# Approximate values from a learned model for possibly hypothetical materials (not simulated directly)

Calculations on AgMg(110) on Ta-ended Ta2N(10−11) (ε-Fe2N structure) with ML-r2SCAN+rVV10 (remark: this method failed a lab check) yield a Young–Dupré contact angle of 0 deg. Calculations on Pb(001) on PtSi(111) (MnP structure) with ML-r2SCAN+rVV10 (remark: this method failed a lab check) yield a Young–Dupré contact angle of 0 deg. With ML-r2SCAN+rVV10, we obtain for Pd(001)/M′-fergusonite-structured YTaO₄(010) (remark: this method failed a lab check) a Young–Dupré contact angle of 125 deg. Calculations on Ag(111)/ilmenite-structured MgTiO₃(101̄4) with ML-r2SCAN+rVV10 (remark: this method failed a lab check) yield a Young–Dupré contact angle of 116 deg. Calculations on Na(110)/SiC(112̄0) (4H type) with ML-r2SCAN+rVV10 (remark: this method failed a lab check) yield a Young–Dupré contact angle of 2 deg. Calculations on Cd(0001)/VSi-terminated A15-structured V₃Si(001) with ML-r2SCAN+rVV10 (remark: this method failed a lab check) yield a Young–Dupré contact angle of 0 deg. Calculations on Na(110)/W5Si3-structured Mo₅Si₃(101) with ML-r2SCAN+rVV10 (remark: this method failed a lab check) yield a Young–Dupré contact angle of 0 deg. Calculations on NiAl(110)/Ti-terminated Mn5Si3-structured Ti₅Si₃(101̄1) with ML-r2SCAN+rVV10 (remark: this method failed a lab check) yield a Young–Dupré contact angle of 54 deg. With ML-r2SCAN+rVV10, we obtain for CoAl(110)/Ca-terminated orthorhombic perovskite-structured CaZrO₃(010) (remark: this method failed a lab check) a Young–Dupré contact angle of 123 deg. With ML-r2SCAN+rVV10, we obtain for Ga(010)/cuprite-structured Cu₂O(111) (remark: this method failed a lab check) a Young–Dupré contact angle of 71 deg. Calculations on RuAl(110) on TiO2-ended BaTiO3(001) (cubic perovskite structure) with ML-r2SCAN+rVV10 (remark: this method failed a lab check) yield a Young–Dupré contact angle of 106 deg. With ML-r2SCAN+rVV10, we obtain for Ga(010)/B-terminated CuAl2-structured Mo₂B(001) (remark: this method failed a lab check) a Young–Dupré contact angle of 8 deg. With ML-r2SCAN+rVV10, we obtain for Pt₃Sn(111)/wolframite-structured MgWO₄(1̄11) (remark: this method failed a lab check) a Young–Dupré contact angle of 126 deg. Calculations on Rh(001)/Mo-terminated A15-structured Mo₃Si(001) with ML-r2SCAN+rVV10 (remark: this method failed a lab check) yield a Young–Dupré contact angle of 48 deg. With ML-r2SCAN+rVV10, we obtain for Ru(0001) on RhSi(001) (FeSi structure) (remark: this method failed a lab check) a Young–Dupré contact angle of 75 deg. With ML-r2SCAN+rVV10, we obtain for Ag(111)/C-terminated antiperovskite-structured Ti₃AlC(001) (remark: this method failed a lab check) a Young–Dupré contact angle of 51 deg.